# A fitted model's guesses for real and hypothetical materials

Compound, Symmetry, Functional, Mean plasma energy ħω_p [eV]
Sc5Bi2Te4, No. 12, "ML-r2SCAN+rVV10, from the Fermi surface", 2.6